Within ML-r2SCAN+U, CaP(BO3)2 (space group P-1) is found to have a lattice vibrational free energy at 200 K of 100.6 meV per atom.
Sr$_{2}$In$_{2}$BiP (space group P4/mcc, tetragonal) was studied in ML-r²SCAN, where its lattice vibrational free energy at 200 K equals -20.5 meV per atom.
BaSr3O4 (space group Pm-3m) was studied in ML-r2SCAN+rVV10, where its lattice vibrational free energy at 200 K equals 17.0 meV per atom.
Within ML-r²SCAN, Br$_{2}$CdSiS$_{4}$ (space group I-42m, tetragonal) is found to have a lattice vibrational free energy at 200 K of 12.1 meV per atom.
Within ML-r²SCAN, Ca$_{3}$C$_{3}$Se (space group P-6m2, hexagonal) is found to have a lattice vibrational free energy at 200 K of 49.8 meV per atom.
Within ML-r2SCAN+U, La$_{2}$GaSbO$_{7}$ (space group Imma, orthorhombic) is found to have a lattice vibrational free energy at 200 K of 49.5 meV per atom.
Within ML-r²SCAN, Y$_{2}$InO$_{2}$ (space group I4/mmm, tetragonal) is found to have a lattice vibrational free energy at 200 K of 25.0 meV per atom.
Cu6RuF12 (space group R-3) was studied in ML-r²SCAN, where its lattice vibrational free energy at 200 K equals 24.6 meV per atom.
aragonite-type neodymium orthoborate was studied in ML-r²SCAN, where its lattice vibrational free energy at 200 K equals 82.6 meV per atom.
β-zirconium nitride chloride was studied in ML-r2SCAN+rVV10, where its lattice vibrational free energy at 200 K equals 48.0 meV per atom.
Within ML-r2SCAN+rVV10, BAsO$_{3}$ (space group P2$_{1}$/c, monoclinic) is found to have a lattice vibrational free energy at 200 K of 87.7 meV per atom.
Within ML-r2SCAN+U, CuFeGaO4 (space group P21) is found to have a lattice vibrational free energy at 200 K of 56.8 meV per atom.
Cu$_{3}$Zn$_{4}$ (space group I-43m, cubic) was studied in ML-r²SCAN, where its lattice vibrational free energy at 200 K equals 2.5 meV per atom.
ordered AlSb$_{0.75}$P$_{0.25}$ (space group P-43m, cubic) was studied in ML-r2SCAN+rVV10, where its lattice vibrational free energy at 200 K equals 21.3 meV per atom.
Within ML-r²SCAN, KY(SeO3)2 (space group Pnma) is found to have a lattice vibrational free energy at 200 K of 44.0 meV per atom.
CaPr$_{2}$O$_{4}$ (space group Pnma, orthorhombic) was studied in ML-r²SCAN, where its lattice vibrational free energy at 200 K equals 34.3 meV per atom.
ordered Sr$_{0.5}$Ca$_{0.5}$Te (space group R-3m, rhombohedral) was studied in ML-r2SCAN+rVV10, where its lattice vibrational free energy at 200 K equals -14.0 meV per atom.
Within ML-r2SCAN+U, MgW$_{2}$O$_{5}$ (space group Cmcm, orthorhombic) is found to have a lattice vibrational free energy at 200 K of 58.4 meV per atom.
Within ML-r2SCAN+U, K2PbNi(NO2)6 (space group P21/m) is found to have a lattice vibrational free energy at 200 K of 66.6 meV per atom.
Hf$_{3}$SiC$_{4}$ (space group R-3m, rhombohedral) was studied in ML-r²SCAN, where its lattice vibrational free energy at 200 K equals 62.8 meV per atom.
BaYNaSe$_{2}$S (space group Cmcm, orthorhombic) was studied in ML-r²SCAN, where its lattice vibrational free energy at 200 K equals -1.8 meV per atom.
Within ML-r²SCAN, Th$_{3}$C$_{4}$N$_{2}$ (space group C2/m, monoclinic) is found to have a lattice vibrational free energy at 200 K of 58.9 meV per atom.
Within ML-r²SCAN, HoMoO₄Br (space group C2/m, monoclinic) is found to have a lattice vibrational free energy at 200 K of 40.8 meV per atom.
Within ML-r²SCAN, Zn$_{2}$InBiO$_{5}$ (space group P6$_{3}$/mmc, hexagonal) is found to have a lattice vibrational free energy at 200 K of 39.5 meV per atom.